To the reader: each result here is what a machine-learned model estimates the named functional would give, not a calculation or measurement. Some random noise has been added.

Property: interfacial segregation energy (energy at the preferred interface site, taking the semiconductor interior as zero); system: the Zn_Si substitutional defect at the plane of contact between Ni and SiGe(110) (remark: an idealized interface); ML-predicted r2SCAN value: -0.8 eV.
Within the ML-predicted HSE06 approximation, the association energy (energy released on pairing, with all species neutral) for CdTe (F-43m) with As at a site normally held by Te sitting right next to C substituting for Te takes the value -0.3 eV.
Going by ML-predicted HSE06, the binding energy (cost of moving the two defects far apart, all species neutral) for a defect pair in 4H-SiC with Te substituting for C next to an extra H atom between lattice sites should be 0.49 eV.
Evaluating the segregation energy per dopant atom for Na at an interstitial site located at the Si(001)/Gd boundary (remark: an idealized interface) with ML-predicted r2SCAN gives about -2.74 eV.
The predicted interface segregation energy for a substitutional As atom at the junction of Be and Si(110) (remark: an idealized interface), using ML-predicted r2SCAN, is -0.9 eV.
Note that the ML-predicted HSE06 defect-pair binding energy (all species neutral, positive for attraction) for a single Cu interstitial immediately neighbouring Fe at a site normally held by B in cubic BN is 2.59 eV.
The ML-predicted r2SCAN prediction for the segregation energy (energy change on moving the dopant from inside the semiconductor to its most stable interface site) of an interface between Cu (fcc) and Si(001) containing As occupying one Si site (remark: an idealized interface) is -0.5 eV.
Method: ML-predicted HSE06; property: binding energy (separated minus paired, all defects neutral); structure: a complex of the Mo interstitial and the Fe_Ge substitutional defect at nearest-neighbour separation in germanium; value: 2.14 eV.
If ML-predicted HSE06 is used for an interstitial vanadium atom directly beside Cl on the O sublattice in CeO2 (Fm-3m), the resulting defect-pair binding energy (all species neutral, positive for attraction) is about -0.04 eV.
For a system consisting of the Sb_Ge substitutional defect in the first coordination shell of S at a site normally held by Si in SiGe (F-43m) (remark: all defects neutral), the ML-predicted HSE06 pairwise binding energy is 1.2 eV.
ML-predicted r2SCAN+rVV10 predicts the relaxed film-substrate work of separation for Rh(001) deposited over 1.2e15 N atoms per square centimetre on spinel-type ZnGa2O4(001) (remark: this method failed a lab check: a work of adhesion's change between two substrates) to be 0.3 J/m².
Within the ML-predicted r2SCAN approximation, the relaxed work of separation for an interface holding 5.8 H atoms per square nanometre between Cr(110) and TiB(101) (FeB structure) (remark: not checked against measurements) takes the value 3.39 J/m².
For reference, the ML-predicted r2SCAN bulk-to-interface transfer energy (dopant energy at the best interface site minus that in the semiconductor) for one P atom in place of a host Ge atom where Gd3Si5 meets Ge(110) (remark: an idealized interface) is -1.46 eV.
Within ML-predicted HSE06, the trapping energy (energy released when the neutral cluster binds one more neutral interstitial) for the defect in Ge (Fd-3m) made by adding a single Ni interstitial to the Si2V cluster comes to about 3.8 eV.
The bulk-to-interface transfer energy (dopant energy at the best interface site minus that in the semiconductor) that ML-predicted r2SCAN assigns to Cu at an interstitial site at the Si(110) face beneath a layer of Sr5Ge3 (relaxed from COD 8101451) (remark: an idealized interface) is -1.7 eV.
Our ML-predicted HSE06 estimate of the total binding energy for the Ga3V cluster in Si (Fd-3m) (remark: all defects neutral) is 3.8 eV.
The ML-predicted r2SCAN value of the dopant segregation energy for Al occupying one Si site at the interface that Si(111) forms with ErS (remark: an idealized interface) is -0.3 eV.
Based on ML-predicted r2SCAN+rVV10, the relaxed separation work for Na(110) on B-ended MoB2(0001) (rhombohedral MoB2 structure) with 2.8 atoms of Zr per square nanometre trapped beneath the film (remark: this method has passed no lab check, and failed one on pairs that react) is estimated at 1.91 J/m2.
